amorphous 47.1In₂O₃–27.9ZrO₂–25ZnO (mol%) | ML-r2SCAN+rVV10 (remark: a learned potential made the glass) | Young's modulus: 110 GPa
amorphous As₁₈Ge₁₂Se₆₂S₈ | ML-r2SCAN+rVV10 (remark: a learned potential made the glass) | Young's modulus: 13.5 GPa
amorphous S₁₁Sn₁₁Se₇₈ | ML-r2SCAN+rVV10 (remark: a learned potential made the glass) | Young's modulus: 13.1 GPa
amorphous Te₅₆Sb₂₂Se₂₂ | ML-r2SCAN+rVV10 (remark: a learned potential made the glass) | Young's modulus: 19.9 GPa
amorphous Al29Hf29Mo27Si15 oxynitride with 50% N | ML-r2SCAN+rVV10 (remark: a learned potential made the glass) | Young's modulus: 156 GPa
amorphous Ta44Hf31Zr19La6 oxide | ML-r2SCAN+rVV10 (remark: a learned potential made the glass) | Young's modulus: 115 GPa
amorphous Ge₂₃As₃₇Se₂₉Te₁₁ | ML-r2SCAN+rVV10 (remark: a learned potential made the glass) | Young's modulus: 23.4 GPa
amorphous Co₅₄Fe₁₉B₁₅Ga₁₂ | ML-r2SCAN (remark: a learned potential made the glass; the modulus is about 15% above a fully relaxed glass's) | Young's modulus: 155 GPa
amorphous B₄₇N₂₃Si₂₂O₈ (density 2.915 g/cm³) | ML-r2SCAN+rVV10 (remark: a learned potential made the glass) | Young's modulus: 288 GPa
amorphous Zr43Nb26Ta22Ba9 oxide | ML-r2SCAN+rVV10 (remark: a learned potential made the glass) | Young's modulus: 96 GPa
amorphous Sb60Al40 oxynitride with 32% N | ML-r2SCAN+rVV10 (remark: a learned potential made the glass) | Young's modulus: 92 GPa
amorphous Al₇₂B₂₄Zr₄ | ML-r2SCAN (remark: a learned potential made the glass; the modulus is about 15% above a fully relaxed glass's) | Young's modulus: 112 GPa
amorphous Si45Al28Y27 oxynitride with 39% N | ML-r2SCAN+rVV10 (remark: a learned potential made the glass) | Young's modulus: 139 GPa
amorphous 47TeO₂–32.5ZrO₂–11.4Ga₂O₃–9B₂O₃ (mol%) | ML-r2SCAN+rVV10 (remark: a learned potential made the glass) | Young's modulus: 64 GPa
amorphous Si₀.₆₈La₀.₂₅B₀.₀₇O₁.₀₉₉N₀.₄₉₄ | ML-r2SCAN+rVV10 (remark: a learned potential made the glass) | Young's modulus: 94 GPa
amorphous Hf73Zr22Sr5 oxide | ML-r2SCAN+rVV10 (remark: a learned potential made the glass) | Young's modulus: 141 GPa
amorphous B88H12 at 2.191 g/cm³ | ML-r2SCAN+rVV10 (remark: a learned potential made the glass) | Young's modulus: 298 GPa
amorphous 75SiO₂–16.9B₂O₃–8.1Al₂O₃ (mol%) | ML-r2SCAN+rVV10 (remark: a learned potential made the glass) | Young's modulus: 55 GPa
amorphous 44.8Al₂O₃–50.7HfO₂–4.5Nb₂O₅ (mol%) | ML-r2SCAN+rVV10 (remark: a learned potential made the glass) | Young's modulus: 151 GPa
amorphous As₄₃S₄₅Te₁₂ | ML-r2SCAN+rVV10 (remark: a learned potential made the glass) | Young's modulus: 16.3 GPa
amorphous 43.9Ga₂O₃–44.6SnO₂–11.5WO₃ (mol%) | ML-r2SCAN+rVV10 (remark: a learned potential made the glass) | Young's modulus: 115 GPa
amorphous Co64B22P14 | ML-r2SCAN (remark: a learned potential made the glass; the modulus is about 15% above a fully relaxed glass's) | Young's modulus: 190 GPa
amorphous Ge₁₇Sn₂₅Te₄₄Se₁₄ | ML-r2SCAN+rVV10 (remark: a learned potential made the glass) | Young's modulus: 24.4 GPa
amorphous Ag₂₀Si₁₄Te₆₆ | ML-r2SCAN+rVV10 (remark: a learned potential made the glass) | Young's modulus: 29.2 GPa
amorphous Ge₂₉Si₄Te₆₇ | ML-r2SCAN+rVV10 (remark: a learned potential made the glass) | Young's modulus: 21.2 GPa
amorphous Si₆₁B₃₉ (density 2.006 g/cm³) | ML-r2SCAN+rVV10 (remark: a learned potential made the glass) | Young's modulus: 108 GPa
amorphous Si75Ge14Ba11 oxide | ML-r2SCAN+rVV10 (remark: a learned potential made the glass) | Young's modulus: 58 GPa
amorphous Y₃₉Si₂₄H₂₅Cu₁₂ (density 2.098 g/cm³) | ML-r2SCAN+rVV10 (remark: a learned potential made the glass) | Young's modulus: 79 GPa
amorphous Si₀.₈₆B₀.₁₄O₀.₇₇₂N₀.₇₇₂ | ML-r2SCAN+rVV10 (remark: a learned potential made the glass) | Young's modulus: 148 GPa
amorphous Si₆₀Bi₁₁Te₂₉ | ML-r2SCAN+rVV10 (remark: a learned potential made the glass) | Young's modulus: 44.6 GPa
amorphous 80.2HfO₂–19.8Nb₂O₅ (mol%) | ML-r2SCAN+rVV10 (remark: a learned potential made the glass) | Young's modulus: 123 GPa
amorphous 83.1ZnO–14.4WO₃–2.6In₂O₃ (mol%) | ML-r2SCAN+rVV10 (remark: a learned potential made the glass) | Young's modulus: 81 GPa